Calculated results with some random noise added

Formula & Space group & System & Method & Remark & Result \\
\hline
bulk 2H-WS2 & - & S monovacancy in the first coordination shell of a single S vacancy & approximate HSE06 & - & ε(0/-1) − E_V 0.84 eV \\
theta-Al2O3 & - & missing Al atom & approximate HSE06 & the host may rearrange around v_Al(+1) & energy of the +1/0 transition above the valence band top 0.35 eV \\
ZB GaAs & - & nearest-neighbour configuration of Si on the Ga sublattice and a vacancy left by a missing As atom & approximate HSE06 & Si_Ga–v_As(-1) can rearrange into a lower defect; Si_Ga–v_As(-2) can rearrange into a lower defect; Si_Ga–v_As can rearrange into a lower defect; at or just beyond a band edge in HSE06 & transition level above valence band (-1/-2) 1.38 eV \\
monoclinic HfO2 & P21/c & complex of one Ba atom in place of a host Hf atom and an interstitial Cu atom at nearest-neighbour separation & approximate HSE06 & - & E(-1/-3) − E_VBM 5.19 eV \\
zinc-blende CdTe & - & single In atom replacing Cd paired with the Te vacancy at nearest-neighbour distance & approximate HSE06 & - & ε(+1/-1) − E_V 1.51 eV \\
monoclinic ZrO2 & - & Si on the Zr site next to Ta substituting for Zr & approximate HSE06 & - & thermodynamic +1/-1 level above the valence band 3.97 eV \\
hexagonal La2O3 & - & F on the O site & approximate HSE06 & - & thermodynamic charge transition level (+1/-1) from the valence band 4.96 eV \\
wurtzite GaN & P63mc & P on N's site next to interstitial F & approximate HSE06 & - & ε(+3/+1) − E_V 1.02 eV \\